These calculated values have been blurred a little, so none is exact

crystal  symmetry  system  theory  remark  result
orthorhombic HfO2  #29  Sc-on-Hf substitution neighboring a N-on-O substitution  approximate HSE06  -  binding energy (positive if they attract) (N_O(+3) + Sc_Hf(-1) → N_O–Sc_Hf(+2)) 1.18 eV
quartz (SiO2)  #154  N-on-O substitution neighboring a N-on-O substitution  approximate HSE06  -  binding energy (positive if they attract) (N_O(-1) + N_O(-1) → N_O–N_O(-2)) -0.75 eV
4H-SiC  -  C self-interstitial neighboring a Mg-on-Si substitution  approximate HSE06  Mg_Si–C_i can rearrange into a lower defect  binding energy (positive if they attract) (Mg_Si(-1) + C_i(+2) → Mg_Si–C_i(+1)) 1.91 eV
bixbyite In2O3  -  Zn-on-In substitution neighboring an Al-on-In substitution  approximate HSE06  -  binding energy (positive if they attract) (between neutral defects) 0.45 eV
wurtzite AlN  #186  Si-on-Al substitution neighboring a Sc-on-Al substitution  approximate HSE06  -  binding energy (positive if they attract) (Fermi level at the valence band's top) 0.43 eV
monoclinic HfZrO4  #7  Si-on-Hf substitution neighboring a Ga-on-Hf substitution, compositionally ordered alloy  approximate HSE06  the host may rearrange around Ga_Hf–Si_Hf(+2); the host may rearrange around Ga_Hf(+1)  binding energy (positive if they attract) (Ga_Hf(+1) + Si_Hf(+1) → Ga_Hf–Si_Hf(+2)) 0.99 eV
diamond cubic Si  Fd-3m  P on Si's site next to a vacancy of Si  approximate HSE06  -  binding energy (positive if they attract) (between neutral defects) 1.81 eV